Approximate values from a learned model for possibly hypothetical materials (not calculations)

V3B2 on GaAs(001)
functional: ML-r2SCAN meta-GGA
γ$_{int}$: 1.50 J m-2

glassy Si$_{19.5}$Sc$_{7.7}$Y$_{6.2}$Mg$_{3.3}$O$_{63.2}$
functional: ML-HSE06 hybrid DFT
remark: a learned potential made the glass
predicted band gap including tail states: 5.70 eV

1L GaSe/Ir (110) interface
functional: ML-r²SCAN+rVV10
ideal work of separation (unrelaxed): 1.27 J m-2

Rb2SnSb2 [Ibam]
functional: ML-r²SCAN+rVV10
hole eff. mass: 1.03 m0